A fitted model's guesses (not calculations)

With ML-r2SCAN meta-GGA, we obtain for Mg3CoZn2 [P2/m] a volume-normalised absorption cross-section of a small spherical particle in water over 400–700 nm of 11.1 μm²/μm³. With ML-r2SCAN meta-GGA, we obtain for the magnesium rhodium phosphide Mg4Rh7P6 [Im-3m] a volume-normalised absorption cross-section of a small spherical particle in water over 400–700 nm of 13.1 μm²/μm³. With ML-r2SCAN meta-GGA, we obtain for intermetallic La3NiNb3Sn2 [P-62m] a volume-normalised absorption cross-section of a small spherical particle in water over 400–700 nm of 13.8 μm²/μm³. With ML-r2SCAN meta-GGA, we obtain for Ru6LaGeAs3 [P-6m2] a volume-normalised absorption cross-section of a small spherical particle in water over 400–700 nm of 12.2 μm²/μm³. With ML-r2SCAN meta-GGA, we obtain for the barium nickel zirconium nitride BaNiZr2N4 [Cmcm] a volume-normalised absorption cross-section of a small spherical particle in water over 400–700 nm of 11.9 μm²/μm³. Calculations on Pb4SiTeS2 [P2/m] with ML-r²SCAN+rVV10 yield a volume-normalised absorption cross-section of a small spherical particle in water over 400–700 nm of 8.85 μm²/μm³. With ML-r2SCAN meta-GGA, we obtain for intermetallic HfYNiCu [Amm2] a volume-normalised absorption cross-section of a small spherical particle in water over 400–700 nm of 19.5 μm²/μm³. With ML-r²SCAN+rVV10, we obtain for Sr4Ca2Sb3C2 [Ama2] a volume-normalised absorption cross-section of a small spherical particle in water over 400–700 nm of 11.5 μm²/μm³. Calculations on intermetallic Nb2Cr3Mn [R-3m] with ML-r2SCAN meta-GGA yield a volume-normalised absorption cross-section of a small spherical particle in water over 400–700 nm of 8.80 μm²/μm³. With ML-r2SCAN meta-GGA, we obtain for MoCrMn4 [F-43m] a volume-normalised absorption cross-section of a small spherical particle in water over 400–700 nm of 9.7 μm²/μm³. Calculations on intermetallic BaAu2Ni5 [Immm] with ML-r2SCAN meta-GGA yield a volume-normalised absorption cross-section of a small spherical particle in water over 400–700 nm of 19.7 μm²/μm³. Calculations on the copper zinc germanide Cu3Zn2Ge [P-3m1] with ML-r2SCAN meta-GGA yield a volume-normalised absorption cross-section of a small spherical particle in water over 400–700 nm of 12.9 μm²/μm³. With ML-r2SCAN meta-GGA, we obtain for CaCu2BSe4 [I-42m] a volume-normalised absorption cross-section of a small spherical particle in water over 400–700 nm of 4.44 μm²/μm³. With ML-r2SCAN meta-GGA, we obtain for Y20Al6In5Ga9 [P-1] a volume-normalised absorption cross-section of a small spherical particle in water over 400–700 nm of 15.6 μm²/μm³. With ML-r2SCAN meta-GGA, we obtain for intermetallic SrCa8Pd6 [R-3] a volume-normalised absorption cross-section of a small spherical particle in water over 400–700 nm of 36.1 μm²/μm³. Calculations on intermetallic La5NiAu2 [Pbam] with ML-r2SCAN meta-GGA yield a volume-normalised absorption cross-section of a small spherical particle in water over 400–700 nm of 23.9 μm²/μm³.